## Cmc21 Si2N2O(110) on P-3m1 ZrS2(0001)
ML-r2SCAN+rVV10 with HSE06 band edges results
valence-band offset (Si2N2O minus ZrS2): -0.14 eV

## La3InO in Pm-3m, (111) surface
ML-r²SCAN results
E_surf: 1.04 J/m²

## TiC on β-Ga2O3(-201)
ML-r²SCAN results
interface energy: -2.11 J/m²

## C7H9N3S in Pbcn, temperature: 300
ML-r²SCAN results
lattice contribution to the thermal conductivity at 300 K (directional average, single isotope per element, r2SCAN + BTE): 1.45 W/mK

## As3InIr4La2 in P-4m2, No. 115
ML-r²SCAN results
G: 54 GPa

## CCoRh2Y in P4/mmm, No. 123, (1 1 1) facet
ML-r²SCAN results
vacuum work function: 4.12 eV

## single-layer WSi2N4/As (0001) interface
ML-r2SCAN+rVV10 with HSE06 band edges results
remark: this method failed a lab check
electron injection barrier: 1.50 eV

## CaTe4Y2 in C2/m, No. 12
ML-r2SCANh results
static dielectric constant κ: 13.6